ML estimates for real and hypothetical materials (not calculations)

Calculations on SrLi$_{2}$GeTe$_{4}$ [I-42m, tetragonal] with ML-r2SCAN shifted to the HSE06 gap yield an ideal solar cell efficiency η (thickness L = 0.5 μm, direct absorption) of 8 %.
With ML-r2SCAN shifted to the HSE06 gap+SOC, we obtain for CdZn$_{2}$Ba$_{2}$Se$_{5}$ [F-43m, cubic] an ideal solar cell efficiency η (thickness L = 0.5 μm, direct absorption) of 20 %.